Q: What does an ML model of the study of adsorption in HSE06+D4 (starting from r2SCAN's structures) give for the (1 0 -1) facet of HfSrO3 (space group #2)?
A: The adsorption energy of OH by HSE06+D4 is 1.47 eV.

Q: What does ML-DFT (r2SCAN) give for LiNd2OsO6 (space group P21/c) (remark: without LO-TO splitting)?
A: The highest zone-center phonon frequency is 709 cm-1.

Task: estimate the ML-r2SCAN+rVV10 result for Cu(111)/brookite-type TiO2(001) (remark: this method failed a lab check).
Answer: work of separation 0.97 J/m²

Q: What does ML-DFT (r2SCAN) give for a neutral O vacancy in Na2Ta2SiGeO10 (space group C2/c) (O-rich)?
A: The formation energy is 4.16 eV.

Q: What does ML-DFT (r2SCAN) give for the (100) surface of Sr2PtCuAl4 (space group Amm2)?
A: The work function is 3.67 eV.

Task: estimate the ML-DFT (r2SCAN) result for Ge2ON2 (space group #1).
Answer: bulk modulus 84 GPa

Task: estimate the ML-r2SCAN+rVV10 result for a Cu3Au(111) contact to 1L arsenene.
Answer: unrelaxed work of separation 1.07 J/m²

Task: estimate the ML-hybrid DFT (HSE06) result for Bi2InKCs2As3P3 (space group #2).
Answer: predicted band gap 1.46 eV

Q: What does ML-r2SCAN+rVV10 give for bilayer ZrTe2 (remark: this method failed a lab check)?
A: The work of separation is 0.323 J/m².

Q: What does ML-r2SCAN+rVV10 give for a-Ge17Te54S29 (at.%) (remark: a learned potential made the glass)?
A: The Young's modulus is 18.3 GPa.

Task: estimate the ML-HSEsol result for Cs3Po3Au3Kr2 (space group #14).
Answer: predicted band gap 1.45 eV

Task: estimate the ML-DFT (r2SCAN) result for the (112) surface of NaZnGaAs2 (space group P-4m2).
Answer: ionization energy 4.36 eV

Task: estimate the ML-r2SCAN+rVV10 with HSE06 band edges result for I4/mmm HfH2(112) on Pmn21 Cu3PSe4(110) (remark: this method failed a lab check).
Answer: electron barrier 0.54 eV

Task: estimate the ML-HSE06 with spin–orbit coupling result for the AlxGa1−xSb (x = 0.75)/AlxGa1−xSb (x = 0.8125) interface, strained to Al0.8125Ga0.1875Sb (001) (remark: this method failed a lab check).
Answer: electron barrier from the first layer into the second 0.00 eV

Task: estimate the ML model of a dielectric-dependent hybrid with spin–orbit coupling result for the YLuO3/LaxBi1−xLuO3 (x = 0.5) interface, strained to LaScO3 (001) (remark: this method failed a lab check).
Answer: electron barrier from the first layer into the second -1.92 eV

Task: estimate the ML-hybrid DFT (HSE06) result for Sn32ZnMn7NaH7O24 (space group #148).
Answer: predicted band gap 0.99 eV

Task: estimate the ML-r2SCAN+rVV10 result for InBi3 (space group C222).
Answer: plasma frequency 6.52 eV

Q: What does ML-DFT (r2SCAN) give for Pd3Ir2Cu3Fe2Sr8 (space group #164)?
A: The formation energy is -0.23 eV/atom.

Task: estimate the ML-DD-RSH-CAM result for the As(Cr) defect in CrCuS2 (space group #156) (remark: further charges may be stable).
Answer: transition level above valence band (0/-1) 1.41 eV

Q: What does ML-DFT (r2SCAN) give for W2BiGdO9 (space group #62)?
A: The hole mass is 5.3 m_e.

Task: estimate the ML-r2SCAN+rVV10 result for P63/mmc Ru(0001) with a Fm-3m CaF2(111) overlayer (remark: this method failed a lab check).
Answer: work of separation 0.76 J/m²

Task: estimate the ML-r2SCAN+rVV10 result for Ba(110)/AlF3(01−12) (remark: this method failed a lab check).
Answer: work of separation 1.14 J/m²

Task: estimate the ML-DFT (r2SCAN) result for AuAgSr4 (space group #64).
Answer: plasma frequency 2.60 eV

Task: estimate the ML model of the study of a defect (r2SCAN, against HSE06's band edges) result for the H(i) defect in Ta2MgN3 (space group #193) (remark: further charges may be stable).
Answer: defect's formation energy in mid-gap, under the growth that favours it 2.82 eV